Estimates, from a fitted model

ML-estimated band gap [eV]
Mn1.6Zn0.4SnS4 1.78
Zn₀.₉₈Cu₀.₀₂SO₄ 5.00
K3Ag9(PS4)4 2.70
GaSiAgS₄ [I4̄] 3.43
BiS₀.₈₉Se₀.₁₁I 1.50
Cd8Ga5O15F 2.97
Mg₀.₇Tl₂Hg₂.₃S₄ 2.07
Na₀.₅K₁.₅In₂SnS₆ 2.59
Ho0.95Yb0.05O2 3.42
Pr₅P₂O₁₀F [C2/m] 4.80
In0.56Cr1.44HgSe4 [I-4] 0.65
Ga₀.₁₅Sb₁.₈₅Te₀.₁₅ 0.30
Na₂Ni(SeO₄)₂ 3.70
Tl₃PO₃ 2.51
Zr₀.₇₁Ti₀.₂₉S₃ 1.55
Al2Te 1.32
Na₃ScCl₆ 5.20
La₅Pt₁.₄Hf₀.₆O₁₂ [C2/m] 2.48
Se₄Tl₂Zn [I4̄] 1.12
Li₂Mo₂W₂Se₉ 0.92
Zn₀.₂₃Co₀.₇₇GeN₂ 2.22
Li₂MgAgBr₅ 4.28
Hg2I3K [Cmcm] 2.58
Sr₃Nb₂AsS₁₁ 2.03